ML estimates for materials that may not exist.

With ML-r²SCAN+U, we obtain for CoGa2TiO6 [R3] a predicted Eg of 2.93 eV.
Calculations on non-crystalline 66.7ZrO₂-23.5La₂O₃-9.9HfO₂ (mol%) with ML-r²SCAN+rVV10 (remark: a learned potential made the glass) yield a Young's modulus E of 111 GPa.
With ML-r²SCAN+rVV10, we obtain for monolayer WSSe (S side down) on Sn(100) an unrelaxed W_sep of 0.39 J/m^2.
With ML-r²SCAN+rVV10, we obtain for CaPuF6 [I4/m] (at 300 kelvin) a lattice contribution to thermal conductivity in the isotopically pure limit of 2.40 W/m·K.
With ML-DFT-HSE06, we obtain for the (001) surface plane of Zn5O2(PO4)2 [P-1] (from the bulk band edges) an IP of 8.17 eV.
Calculations on C8H12BClN4Se2Zn [P-1] with ML-DFT-HSE06 yield a predicted Eg of 4.16 eV.
With ML-HSE06 with spin–orbit coupling, we obtain for an AlGaN (Al content 75%)/InGaN (In content 25%) heterostructure, strained to In0.125Ga0.875N (0001) (remark: this method failed a lab check) a CBO (In0.25Ga0.75N − Al0.75Ga0.25N) of -1.44 eV.
Calculations on ZnGa2Al3 [P-1] with ML-DFT-r2SCAN (remark: without LO-TO splitting) yield a highest phonon wavenumber at q = 0 (without LO–TO splitting) of 288 1/cm.